ML-r2SCAN predicts that Mn₃Hg₂Se₅ (I4̄m2) has a mean lattice thermal conductivity with one isotope of each element at 300 K by the Boltzmann equation in r2SCAN of 0.89 W/(m K).
ML-r2SCAN+rVV10 gives the GeSe₂ (100) surface (P2₁/c) an ionization energy of 6.09 eV.
ML-r2SCAN gives BaPt₂CuSn (P2₁/m) a predicted band gap of 0.00 eV.
ML-DD-r2SCANH with spin-orbit coupling gives CaNi₂O₃ (P3̄m1) a predicted band gap of 4.98 eV.
ML-r2SCAN gives GdGa₄Fe₅ (Fm3̄m) a shear modulus of 47.0 GPa.
ML-r2SCAN with HSE06 band edges predicts that Pd substituting for O in Ba₂LaBiO₆ (C2/m) (under the most favorable growth conditions for the defect) (remark: further charges may be stable) has a formation energy with Fermi level in mid gap of 3.48 eV.
ML-DD-RSH-CAM predicts that La substituting for Ca in Ca₂Al₂Hf₂O₉ (Pbcn) (remark: further charges may be stable) has a transition level above valence band (+1/0) of 7.39 eV.
ML-r2SCAN gives Mn2Zn11Cu7Ir7Au7 (R3) a formation energy of -0.17 eV per atom.
ML-r2SCAN+U+rVV10 gives CdSn₂I₆ (P3̄1m) an electron effective mass of 0.47 electron masses.
ML-HSE06, on the structure from r2SCAN+rVV10 gives SnSe₃O₈ (Ia3̄) an electronic permittivity in HSE06 of 3.33.
ML-PBEsol with spin–orbit coupling predicts that SrYAg₈Pd₁₀ (P6̄m2) has a phonon-limited resistivity at 300 K of 9.8 μΩ cm.
ML-r2SCAN+rVV10 with HSE06 band edges gives Se on the Hg site in ZnHg₂Se₃ (Imm2) (remark: further charges may be stable) a transition level above valence band (+1/0) of 0.21 eV.
ML-r2SCAN predicts that dilute-limit Pt incorporation in Mo has a heat of solution from its element of 0.33 eV.
ML-HSE06 with spin–orbit coupling predicts that the GaAs/AlAs₀.₈₁₂₅P₀.₀₆₂₅Sb₀.₁₂₅ interface, pseudomorphic on GaAs(110) (remark: this method failed a lab check) has a hole barrier from the first layer into the second of 0.30 eV.
ML-r2SCAN+rVV10 predicts that non-crystalline B₂₈.₄Al₁₁.₆O₆₀ (remark: a learned potential made the glass) has a density of 2.14 g/cm³.
ML-r2SCAN predicts that a neutral O-site vacancy in Tm₃AuO₆ (P1̄) (in the oxygen-rich limit) has a formation energy of 2.71 eV.
ML-r2SCAN gives the SrAgGa (201) surface (P2₁3) a work function of 3.28 eV.
ML-r2SCAN gives CoRu4Ga2Al (I4mm) a predicted band gap of 0.00 eV.
ML-r2SCAN gives the Ti₂In (110) surface (I4/mmm) a surface energy of 1.53 J/m².
ML-r2SCAN gives Pt3Cd2Ga (R-3m) a plasma frequency of 5.39 eV.
ML-r2SCAN+rVV10 gives non-crystalline Co₃H (ρ = 2.044 g/cm³) (remark: a learned potential made the glass) a Young's modulus of 156 GPa.
ML-r2SCAN predicts that TiCoIrGe (I4̄m2) has a shear modulus of 77 GPa.
ML-r2SCAN predicts that NbCoIrGa (I4̄m2) has a predicted band gap of 0.00 eV.
ML-r2SCAN predicts that the SmNb₂Mg₃ (112̄0) surface (P6/mmm) has a work function of 3.66 eV.